Approximate values: calculated results with some random noise added.

When Al on the Ti site neighboring F on the O site in anatase titanium dioxide (I4$_1$/amd) is treated with approximate DFT (r2SCAN), the lowest energy found relative to the nearest-neighbour configuration for defects 4.27 Å apart in charge state 0 is 0.23 eV.
Note on vacancy-mediated Si diffusion on the Ni sublattice in Ni (nickel) (Fm$\bar{3}$m, fcc): vacancy–solute binding energy (positive values indicate attraction) with approximate DFT (r2SCAN) is 0.20 eV.
In the approximate DFT (r2SCAN) description of vacancy-mediated Ta diffusion on the Cu sublattice in Cu (copper) (Fm$\bar{3}$m, fcc), the vacancy–solute binding energy (positive values indicate attraction) is about 0.07 eV.
The approximate hybrid DFT (HSE06) prediction for the migration barrier in all three dimensions of N diffusing interstitially in SiC (silicon carbide) (F$\bar{4}$3m, 3C, neutral, unpaired electrons: 1) is about 2.7 eV.
Here the association energy (energy released on pairing) for neutral defects for Sc on Ga's site next to Si on Ga's site in wurtzite GaN (P63mc) is given by approximate hybrid DFT (HSE06) as 0.21 eV.
Method: approximate hybrid DFT (HSE06); property: association energy (energy released on pairing) for E$_F$ = E$_v$ + E$_g$/2; structure: Ga on Sn's site next to Sb on Sn's site in rutile SnO2 (P42/mnm); value: about 0.4 eV.
In the case of B substituting for Ge on the film side of the interface between Ge and amorphous Ti$_{0.50}$Ge$_{0.50}$ (sample 3, site 5, coordinated by 5 Ti and 3 Ge), the E$_{seg}$ relative to the bulk from approximate r2SCAN (VASP, relaxed, k points: 4) is 0.59 eV.
Evaluating the metastable trap depth E$_c$ − E$_t$ (0/−1) for Ca on the Hf site neighboring Mg on the Hf site in baddeleyite-type hafnium oxide (remark: the host may rearrange around Ca_Hf–Mg_Hf(0)) with approximate hybrid DFT (HSE06) gives about 4.16 eV.
Checked the approximate PBE0 association energy (energy released on pairing) for ($\mathrm{Hf_{Al}}$–$\mathrm{Zn_{Al}}$) (q = -1) formed from $\mathrm{Hf_{Al}}$ (q = 0) + $\mathrm{Zn_{Al}}$ (q = -1) for Hf on the Al site neighboring Zn on the Al site in w-aluminum nitride and got about 0.20 eV.
For a tin selenide (100) (Pnma)/tetragonal Cu$_2$ZnSiTe$_4$(103) stack, we find the approximate r2SCAN+rVV10 with HSE06 band edges CBO (film − the substrate) to be about 0.27 eV.
The approximate HSE06 + spin-orbit coupling result for the CBO (second layer − the first layer) of GaAs0.6875P0.3125/GaAs0.9375P0.0625 on AlAs0.8125P0.1875(001) is about -0.19 eV.
Modelling Ta on the Sn site neighboring a Sn-site vacancy in rutile tin dioxide (P4$_2$/mnm) (remark: Ta_Sn–v_Sn(+1) can rearrange into a lower defect; the host may rearrange around Ta_Sn–v_Sn(+1); the host may rearrange around Ta_Sn–v_Sn(0); Ta_Sn–v_Sn can rearrange into a lower defect) with approximate PBE0, one finds that the trap level E$_t$ − E$_v$ (+1/0) is 1.93 eV.
For F on the O site neighboring Sn on the Ga site in beta-gallium oxide (C2/m), approximate PBE0 gives the trap level E$_t$ − E$_v$ (+2/0) as 4.22 eV.
The predicted segregation energy at the most favorable site for Y in Mo at 550 K, using approximate DFT (r2SCAN), is -1.86 eV.
For vacancy-mediated W diffusion on the Ta sublattice in Ta (tantalum) (Im$\bar{3}$m, bcc), approximate DFT (r2SCAN) gives the max. E$_{TS}$ over solute jumps as about 2.29 eV.
Our approximate hybrid DFT (HSE06) estimate of the metastable trap level E$_t$ − E$_v$ (+2/+1) for interstitial H neighboring interstitial H in rock-salt magnesium oxide is 4.6 eV.
